| Compound | Theory | Remark | Result |
|---|---|---|---|
| SrZrO3/LaAlO3 on SrTiO3(001) | an ML model of a dielectric-dependent hybrid + SOC | this method failed a lab check | conduction band lineup (LaAlO$_3$ measured from SrZrO$_3$) -0.07 eV |
| β-AlIn$_{0.25}$Ga$_{0.75}$O$_3$/β-Al$_{0.25}$In$_{0.25}$Ga$_{1.5}$O$_3$ heterojunction, strained to β-Al$_{0.5}$Ga$_{1.5}$O$_3$ (010) | an ML model of a dielectric-dependent hybrid + SOC | this method failed a lab check | conduction band lineup (β-Al$_{0.25}$In$_{0.25}$Ga$_{1.5}$O$_3$ measured from β-AlIn$_{0.25}$Ga$_{0.75}$O$_3$) -0.65 eV |
| Ba$_{0.5}$Sr$_{0.5}$Ti$_{0.5}$Ge$_{0.5}$O$_3$/Sr$_{0.5}$Ca$_{0.5}$Sn$_{0.75}$Ge$_{0.25}$O$_3$ heterojunction, strained to LaGaO$_3$ (001) | an ML model of a dielectric-dependent hybrid + SOC | this method failed a lab check | conduction band lineup (Sr$_{0.5}$Ca$_{0.5}$Sn$_{0.75}$Ge$_{0.25}$O$_3$ measured from Ba$_{0.5}$Sr$_{0.5}$Ti$_{0.5}$Ge$_{0.5}$O$_3$) -0.69 eV |
| LaScO$_3$/Sr$_{0.5}$Ca$_{0.5}$ZrO$_3$ heterojunction, strained to NdScO$_3$ (001) | an ML model of a dielectric-dependent hybrid + SOC | this method failed a lab check | conduction band lineup (Sr$_{0.5}$Ca$_{0.5}$ZrO$_3$ measured from LaScO$_3$) -0.80 eV |
| PbZr$_{0.25}$Ti$_{0.75}$O$_3$/K$_{0.5}$Ag$_{0.5}$SbO$_3$ heterojunction, strained to KTaO$_3$ (001) | an ML model of a dielectric-dependent hybrid + SOC | this method failed a lab check | conduction band lineup (K$_{0.5}$Ag$_{0.5}$SbO$_3$ measured from PbZr$_{0.25}$Ti$_{0.75}$O$_3$) -1.95 eV |
| Ca$_{0.5}$Pb$_{0.5}$Zr$_{0.25}$Hf$_{0.75}$O$_3$/La$_{0.5}$Bi$_{0.5}$Sc$_{0.5}$Lu$_{0.5}$O$_3$ heterojunction, strained to SrZrO$_3$ (001) | an ML model of a dielectric-dependent hybrid + SOC | this method failed a lab check | conduction band lineup (La$_{0.5}$Bi$_{0.5}$Sc$_{0.5}$Lu$_{0.5}$O$_3$ measured from Ca$_{0.5}$Pb$_{0.5}$Zr$_{0.25}$Hf$_{0.75}$O$_3$) -0.73 eV |
| β-AlIn$_{0.25}$Ga$_{0.75}$O$_3$/β-Al$_{0.75}$In$_{0.5}$Ga$_{0.75}$O$_3$ heterojunction, strained to β-AlIn$_{0.5}$Ga$_{0.5}$O$_3$ (−201) | an ML model of a dielectric-dependent hybrid + SOC | this method failed a lab check | conduction band lineup (β-Al$_{0.75}$In$_{0.5}$Ga$_{0.75}$O$_3$ measured from β-AlIn$_{0.25}$Ga$_{0.75}$O$_3$) -0.33 eV |
| β-Al$_{1.25}$In$_{0.25}$Ga$_{0.5}$O$_3$/β-Al$_{1.5}$In$_{0.25}$Ga$_{0.25}$O$_3$ heterojunction, strained to β-Ga$_2$O$_3$ (001) | an ML model of a dielectric-dependent hybrid + SOC | this method failed a lab check | conduction band lineup (β-Al$_{1.5}$In$_{0.25}$Ga$_{0.25}$O$_3$ measured from β-Al$_{1.25}$In$_{0.25}$Ga$_{0.5}$O$_3$) 0.21 eV |
| β-Al0.5In0.5GaO3/β-AlIn0.5Ga0.5O3 on β-Al0.25Ga1.75O3(−201) | an ML model of a dielectric-dependent hybrid + SOC | this method failed a lab check | conduction band lineup (β-AlIn$_{0.5}$Ga$_{0.5}$O$_3$ measured from β-Al$_{0.5}$In$_{0.5}$GaO$_3$) 0.19 eV |
| Sr$_{0.5}$Ca$_{0.5}$HfO$_3$/SrHfO$_3$ heterojunction, strained to SrTiO$_3$ (001) | an ML model of a dielectric-dependent hybrid + SOC | this method failed a lab check | conduction band lineup (SrHfO$_3$ measured from Sr$_{0.5}$Ca$_{0.5}$HfO$_3$) -0.17 eV |
| LaScO$_3$/KTaO$_3$ heterojunction, strained to NdGaO$_3$ (001) | an ML model of a dielectric-dependent hybrid + SOC | this method failed a lab check | conduction band lineup (KTaO$_3$ measured from LaScO$_3$) -2.67 eV |
| β-(Al$_{0.75}$Ga$_{0.25}$)$_2$O$_3$/β-Al$_{1.25}$In$_{0.25}$Ga$_{0.5}$O$_3$ heterojunction, strained to β-Al$_{1.5}$Ga$_{0.5}$O$_3$ (001) | an ML model of a dielectric-dependent hybrid + SOC | this method failed a lab check | conduction band lineup (β-Al$_{1.25}$In$_{0.25}$Ga$_{0.5}$O$_3$ measured from β-Al$_{1.5}$Ga$_{0.5}$O$_3$) -0.77 eV |
| β-(Al$_{0.75}$Ga$_{0.25}$)$_2$O$_3$/β-Ga$_2$O$_3$ heterojunction, strained to β-Ga$_2$O$_3$ (001) | an ML model of a dielectric-dependent hybrid + SOC | this method failed a lab check | conduction band lineup (β-Ga$_2$O$_3$ measured from β-Al$_{1.5}$Ga$_{0.5}$O$_3$) -1.27 eV |
| Ba0.5Pb0.5SnO3/KTa0.75Nb0.25O3 on KTaO3(001) | an ML model of a dielectric-dependent hybrid + SOC | this method failed a lab check | conduction band lineup (KTa$_{0.75}$Nb$_{0.25}$O$_3$ measured from Ba$_{0.5}$Pb$_{0.5}$SnO$_3$) -0.02 eV |
| LaGaO3/Ba0.5Sr0.5Hf0.25Ti0.75O3 on SrTiO3(001) | an ML model of a dielectric-dependent hybrid + SOC | this method failed a lab check | conduction band lineup (Ba$_{0.5}$Sr$_{0.5}$Hf$_{0.25}$Ti$_{0.75}$O$_3$ measured from LaGaO$_3$) -2.07 eV |
| PbHf$_{0.25}$Sn$_{0.75}$O$_3$/LaScO$_3$ heterojunction, strained to LaLuO$_3$ (001) | an ML model of a dielectric-dependent hybrid + SOC | this method failed a lab check | conduction band lineup (LaScO$_3$ measured from PbHf$_{0.25}$Sn$_{0.75}$O$_3$) 2.21 eV |
| Sr$_{0.5}$Pb$_{0.5}$ZrO$_3$/PbZr$_{0.25}$Ge$_{0.75}$O$_3$ heterojunction, strained to Ba$_{0.5}$Sr$_{0.5}$TiO$_3$ (001) | an ML model of a dielectric-dependent hybrid + SOC | this method failed a lab check | conduction band lineup (PbZr$_{0.25}$Ge$_{0.75}$O$_3$ measured from Sr$_{0.5}$Pb$_{0.5}$ZrO$_3$) -1.17 eV |
| β-Al$_{0.75}$In$_{0.5}$Ga$_{0.75}$O$_3$/β-Al$_{1.5}$In$_{0.25}$Ga$_{0.25}$O$_3$ heterojunction, strained to β-Al$_{0.75}$In$_{0.5}$Ga$_{0.75}$O$_3$ (010) | an ML model of a dielectric-dependent hybrid + SOC | this method failed a lab check | conduction band lineup (β-Al$_{1.5}$In$_{0.25}$Ga$_{0.25}$O$_3$ measured from β-Al$_{0.75}$In$_{0.5}$Ga$_{0.75}$O$_3$) 0.92 eV |
| BaTiO$_3$/NaTa$_{0.5}$Sb$_{0.5}$O$_3$ heterojunction, strained to NaNbO$_3$ (001) | an ML model of a dielectric-dependent hybrid + SOC | this method failed a lab check | conduction band lineup (NaTa$_{0.5}$Sb$_{0.5}$O$_3$ measured from BaTiO$_3$) 1.20 eV |
| PbSn$_{0.5}$Ti$_{0.5}$O$_3$/Sr$_{0.5}$Pb$_{0.5}$Hf$_{0.5}$Ti$_{0.5}$O$_3$ heterojunction, strained to SrTiO$_3$ (001) | an ML model of a dielectric-dependent hybrid + SOC | this method failed a lab check | conduction band lineup (Sr$_{0.5}$Pb$_{0.5}$Hf$_{0.5}$Ti$_{0.5}$O$_3$ measured from PbSn$_{0.5}$Ti$_{0.5}$O$_3$) 0.33 eV |
| β-(Al$_{0.375}$Ga$_{0.625}$)$_2$O$_3$/β-Al$_{1.5}$In$_{0.25}$Ga$_{0.25}$O$_3$ heterojunction, strained to β-Al$_{1.25}$Ga$_{0.75}$O$_3$ (−201) | an ML model of a dielectric-dependent hybrid + SOC | this method failed a lab check | conduction band lineup (β-Al$_{1.5}$In$_{0.25}$Ga$_{0.25}$O$_3$ measured from β-Al$_{0.75}$Ga$_{1.25}$O$_3$) 0.37 eV |
| Y$_{0.5}$Bi$_{0.5}$GaO$_3$/LaGa$_{0.25}$Sc$_{0.75}$O$_3$ heterojunction, strained to SmScO$_3$ (001) | an ML model of a dielectric-dependent hybrid + SOC | this method failed a lab check | conduction band lineup (LaGa$_{0.25}$Sc$_{0.75}$O$_3$ measured from Y$_{0.5}$Bi$_{0.5}$GaO$_3$) 1.39 eV |
| BaZrO$_3$/CaSnO$_3$ heterojunction, strained to AgNbO$_3$ (001) | an ML model of a dielectric-dependent hybrid + SOC | this method failed a lab check | conduction band lineup (CaSnO$_3$ measured from BaZrO$_3$) -0.65 eV |
| PbHfO$_3$/NaTaO$_3$ heterojunction, strained to NaTaO$_3$ (001) | an ML model of a dielectric-dependent hybrid + SOC | this method failed a lab check | conduction band lineup (NaTaO$_3$ measured from PbHfO$_3$) 0.24 eV |